ML-r2SCAN gives tantalum-silicon glass (52 at.% Ta and 48 at.% Si) (remark: a learned potential made the glass) a ΔEf of -0.26 eV per atom.
ML-r²SCAN+rVV10 predicts that W17.7Al12.8O63.9N5.6 glass (remark: a learned potential made the glass) has a ΔEf of -2.41 eV per atom.
ML-r²SCAN+rVV10 gives amorphous Zn46Mg28Fe16Ga10 oxide (remark: a learned potential made the glass) a ΔEf of -2.04 eV per atom.
ML-r²SCAN+rVV10 predicts that Al21.8Hf15.2O63 glass (remark: a learned potential made the glass) has a ΔEf of -3.45 eV per atom.
ML-r²SCAN+rVV10 gives Hf30.6Zr7.7O32.1N29.6 glass (remark: a learned potential made the glass) a ΔEf of -2.72 eV per atom.
ML-r²SCAN+rVV10 gives Si14.6Mg12.4Zr6.7Sn3.7O62.5 glass (remark: a learned potential made the glass) a ΔEf of -2.95 eV per atom.
ML-r²SCAN+rVV10 gives Hf26Nb3.6Ti2Al1.3O67.1 glass (remark: a learned potential made the glass) a ΔEf of -3.59 eV per atom.
ML-r²SCAN+rVV10 gives Zr21.5Al11.3Hf2.5O64.8 glass (remark: a learned potential made the glass) a ΔEf of -3.54 eV per atom.